Estimates, from a fitted model

Columns: ML-estimated θ_D [kelvins]; ML-estimated Young's modulus E [GPa]; ML-estimated shear modulus [GPa]; ML-estimated formation enthalpy [eV atom⁻¹]; ML-estimated volume per atom [Å³]
DyIrZr: 201, 85, 30, -0.77, 21.6
SrNiAsF: 281, 83, 32, -2.0, 17.74
V4W0.7In4.3 [C2/m]: 324, 167, 67, -0.04, 17.66
Li3LaTa3Mn3O15 [P63/m]: 452, 170, 70, -2.8, 11.08
Li$_{5}$CoCl$_{8}$ [Cmmm]: 302, 36.1, 14, -1.8, 18.83
CuSnS$_{2}$: 255, 62, 25, -0.46, 20.7
KPd$_{2}$S$_{2}$: 220, 48.7, 18, -0.70, 20.6
YbCd$_{2}$Ni$_{2}$: 220, 86, 31, -0.27, 18.49
La$_{0.4}$Sr$_{0.6}$FePO: 359, 124, 50, -1.9, 16.62
CaRu2As2: 309, 135, 54, -0.67, 17.82
Gd$_{2}$ErTl$_{2}$SnAu$_{2}$: 174, 78, 29, -0.66, 23.8
Li5Zn2Se5: 296, 58, 23, -1.2, 19.63
PZn$_{3}$As: 301, 89, 35, -0.32, 19.07
RbOs2N6: 295, 123, 48, 0.18, 14.82
LiCdH$_{3}$: 353, 59, 24, -0.11, 10.27
Mn$_{2}$CdBi$_{2}$: 154, 47.6, 18, -0.01, 25.6